Rough figures, taken from calculations and perturbed at random

Task: estimate the approximate HSE06 result for an O vacancy beside substitutional Mg on the Al sublattice in theta-Al2O3.
Answer: Fermi-level-dependent binding energy at mid-gap 1.57 eV

Task: estimate the approximate HSE06 result for a nearest-neighbor pair of Sc in place of one Ga atom and Li in place of one Ga atom in wurtzite GaN (P63mc).
Answer: pair binding energy at total charge +1 0.21 eV

Q: What does approximate HSE06 give for substitutional arsenic on the gallium sublattice next to substitutional arsenic on the gallium sublattice in zinc-blende GaAs (remark: the host may rearrange around As_Ga–As_Ga(0))?
A: The charge-neutral pair binding energy is -0.37 eV.

Task: estimate the approximate HSE06 result for substitutional P on the Si site with P substituting for Si as its nearest neighbour in zinc-blende SiGe (F-43m) (an ordered alloy) (remark: P_Si–P_Si can rearrange into a lower defect; P_Si(+1) can rearrange into a lower defect).
Answer: binding energy of the +1 complex 0.02 eV

Task: estimate the approximate HSE06 result for substitutional La on the Hf site in the first coordination shell of substitutional Zr on the Hf site in ferroelectric orthorhombic HfO2.
Answer: binding energy of the 0 complex -0.04 eV

Q: What does approximate HSE06 give for interstitial F next to interstitial H in α-quartz SiO2 (remark: F_i can rearrange into a lower defect)?
A: The binding energy (positive if they attract) (F_i(0) + H_i(+1) → F_i–H_i(+1)) is 0.1 eV.

Task: estimate the approximate HSE06 result for a Li_Zn substitution next to Mg on the Zn site in wurtzite ZnO (remark: Li_Zn probably holds its hole too weakly here).
Answer: fixed-charge binding energy (q = -1) -0.12 eV

Q: What does approximate HSE06 give for Ge on Si's site next to interstitial F in 4H-SiC (P63mc)?
A: The energy lowering upon pairing, Ge_Si(0) + F_i(-1) → Ge_Si–F_i(-1) is -0.13 eV.

Q: What does approximate HSE06 give for the nearest-neighbour pair of the C_N substitutional defect and the Be-on-B substitution in h-BN (P63/mmc)?
A: The binding energy (positive if they attract) (Fermi level at the valence band's top) is 0.83 eV.

Task: estimate the approximate HSE06 result for Be on the Al site paired with substitutional Ga on the Al sublattice in wurtzite AlN.
Answer: binding energy when E_F lies at the valence band's top 0.28 eV

Task: estimate the approximate HSE06 result for As on Si's site next to Se on Si's site in diamond cubic Si.
Answer: binding energy evaluated at mid-gap 0.78 eV

Task: estimate the approximate HSE06 result for Mg on the Hf sublattice as a nearest neighbour of Ga at a site normally held by Hf in Hf0.5Zr0.5O2 in hafnia's polar orthorhombic form, with Hf and Zr in alternate (001) planes (remark: the host may rearrange around Ga_Hf–Mg_Hf(0); the host may rearrange around Mg_Hf(0)).
Answer: neutral-state association energy 1.8 eV

Q: What does approximate HSE06 give for a germanium atom occupying a zirconium site paired with a magnesium atom occupying a zirconium site in monoclinic ZrO2 (remark: the host may rearrange around Ge_Zr–Mg_Zr(0))?
A: The charge-conserving binding energy for Ge_Zr(0) + Mg_Zr(0) → Ge_Zr–Mg_Zr(0) is 0.75 eV.

Q: What does approximate HSE06 give for an empty Se lattice site with N at a site normally held by Se as its nearest neighbour in zinc-blende ZnSe (F-43m)?
A: The equilibrium binding energy at the conduction band's bottom is 0.15 eV.

Q: What does approximate HSE06 give for one Si atom in place of a host In atom in the first coordination shell of one Se atom in place of a host P atom in zinc-blende InP (F-43m)?
A: The binding energy for E_F pinned at mid-gap is -0.84 eV.

Task: estimate the approximate HSE06 result for zinc in place of one gallium atom next to the gallium vacancy in zinc-blende GaSb.
Answer: pair binding energy (Zn_Ga(-1) + v_Ga(-2) → Zn_Ga–v_Ga(-3)) -0.88 eV